{"compound": "LiBePS4", "space_group": "I-4", "system": "interstitial Cu", "method": "an ML model of the study of a defect (r2SCAN+rVV10, against HSE06's band edges)", "remark": "further charges may be stable", "defect's formation energy in mid-gap, under the growth that favours it [eV]": 1.2}
{"compound": "ordered MgSe0.75S0.25", "space_group": "R-3m", "system": "sulfur-site vacancy, in the growth that favours it most", "method": "ML-r2SCAN+rVV10 with HSE06 band edges", "remark": "further charges may be stable", "formation energy with Fermi level in mid gap [eV]": 0.0}
{"compound": "SnZnN2", "space_group": "Pna21", "system": "nickel substitutional on zinc", "method": "an ML model of the study of a defect (r2SCAN, against HSE06's band edges, with one trapped carrier's self-interaction removed)", "remark": "further charges may be stable", "defect's formation energy in mid-gap, under the growth that favours it [eV]": 1.4}
{"compound": "Al4Cs2SiP6", "space_group": "P-4m2", "system": "aluminum on the phosphorus site, in the growth that favours it most", "method": "ML-r2SCAN with HSE06 band edges", "remark": "further charges may be stable", "formation energy with Fermi level in mid gap [eV]": 2.6}